# Properties predicted by machine learning for real and hypothetical materials

- HgAlAsSe (#160), substitutional bromine on the selenium site, defect formation energy minimized over growth conditions: ML-r2SCAN+rVV10 with HSE06 band edges (remark: further charges may be stable) energy of defect formation with the Fermi level at the gap centre 0.38 eV
- MnAlCrO4 spinel (#74), native chromium interstitial, defect formation energy minimized over growth conditions: ML-r2SCAN with HSE06 band edges (remark: further charges may be stable) energy of defect formation with the Fermi level at the gap centre 4.50 eV
- silicon carbide (SiC) (#186), substitutional ruthenium on the silicon site: an ML model of the study of a defect (r2SCAN, against HSE06's band edges) (remark: further charges may be stable) defect formation energy at mid-gap under the most favorable growth conditions 4.20 eV
- Y3CuGeS7 (P63), Sb on Ge's site, in the growth that favours it most: ML-r2SCAN with HSE06 band edges (remark: further charges may be stable) energy of defect formation with the Fermi level at the gap centre 1.31 eV
- Ba2TmNbO6 (Fm-3m), As on O's site, in the growth that favours it most: ML-r2SCAN with HSE06 band edges (remark: further charges may be stable) energy of defect formation with the Fermi level at the gap centre 3.14 eV
- Si3N4 (P31c), S on Si's site: an ML model of the study of a defect (r2SCAN, against HSE06's band edges, with one trapped carrier's self-interaction removed) (remark: further charges may be stable) defect formation energy at mid-gap under the most favorable growth conditions 6.71 eV
- Ge2Te3 (#12), substitutional fluorine on the tellurium site, defect formation energy minimized over growth conditions: ML-r2SCAN with HSE06 band edges (remark: further charges may be stable) energy of defect formation with the Fermi level at the gap centre 1.03 eV
- germanium (Ge) (#227), copper in an interstitial position: an ML model of the study of a defect (r2SCAN, against HSE06's band edges) (remark: further charges may be stable) defect formation energy at mid-gap under the most favorable growth conditions 1.58 eV
- BeS (F-43m), N on S's site, in the growth that favours it most: ML-r2SCAN with HSE06 band edges (remark: further charges may be stable) energy of defect formation with the Fermi level at the gap centre 1.12 eV
- ordered Mg0.5Cd0.5GeAs2 (#82), substitutional indium on the cadmium site, defect formation energy minimized over growth conditions: ML-r2SCAN+rVV10 with HSE06 band edges (remark: further charges may be stable) energy of defect formation with the Fermi level at the gap centre 0.14 eV
- silver beryllium gallium sulfide (AgBeGaS3) (#8), hydrogen in an interstitial position: an ML model of the study of a defect (r2SCAN+rVV10, against HSE06's band edges) (remark: further charges may be stable) defect formation energy at mid-gap under the most favorable growth conditions 1.83 eV
- ScPtSb (F-43m), Te on Sb's site, in the growth that favours it most: ML-r2SCAN with HSE06 band edges (remark: further charges may be stable) energy of defect formation with the Fermi level at the gap centre 0.77 eV
- ordered Sb2Se2.625S0.375 (#2), substitutional manganese on the antimony site: an ML model of the study of a defect (r2SCAN+rVV10, against HSE06's band edges) (remark: further charges may be stable) defect formation energy at mid-gap under the most favorable growth conditions 0.45 eV
- LiZn(CO3)(OH) (#31), substitutional fluorine on the oxygen site, defect formation energy minimized over growth conditions: ML-r2SCAN with HSE06 band edges (remark: further charges may be stable) energy of defect formation with the Fermi level at the gap centre 1.71 eV
- tungsten sulfoselenide (WSeS) (#164), substitutional magnesium on the tungsten site: an ML model of the study of a defect (r2SCAN+rVV10, against HSE06's band edges) (remark: further charges may be stable) defect formation energy at mid-gap under the most favorable growth conditions 2.74 eV
- ordered Sn0.5Ge0.5Te (#6), hydrogen in an interstitial position: an ML model of the study of a defect (r2SCAN+rVV10, against HSE06's band edges) (remark: further charges may be stable) defect formation energy at mid-gap under the most favorable growth conditions 1.37 eV